| compound | space group | method | estimated E_gap [eV] |
|---|---|---|---|
| Ba2PdAg2 | C2/m | ML-r²SCAN | 0.00 |